| formula | space group | method | highest plasma frequency [eV] |
|---|---|---|---|
| NiIrBi2 | P-3m1 | ML-DFT-r2SCAN | 6.32 |
| AlPt$_{4}$Mg$_{5}$ | #123 | ML-DFT-r2SCAN | 6.47 |
| Ir$_{7}$Zn$_{8}$Al$_{8}$Ca$_{6}$ | #166 | ML-DFT-r2SCAN | 3.16 |
| Cu$_{2}$GaHfCa | #186 | ML-DFT-r2SCAN | 3.53 |
| Ni$_{4}$Zn$_{5}$YGe$_{2}$C | #194 | ML-DFT-r2SCAN | 4.41 |
| Fe$_{3}$Ga$_{12}$Al$_{3}$Mg$_{9}$Ca | #160 | ML-DFT-r2SCAN | 2.88 |
| NiBSb2 | Cmcm | ML-r2SCAN+rVV10 | 5.45 |
| Ga$_{4}$Ag$_{2}$Sr$_{3}$ | #12 | ML-DFT-r2SCAN | 4.12 |
| Al$_{2}$Ir$_{3}$Li$_{2}$ | #166 | ML-DFT-r2SCAN | 5.27 |
| Zn$_{5}$AgPd$_{2}$ | #139 | ML-DFT-r2SCAN | 8.31 |
| Pd$_{3}$NiO$_{4}$ | #65 | ML-r2SCAN+U | 1.31 |
| RhIrBiO$_{6}$ | #149 | ML-r2SCAN+U | 1.77 |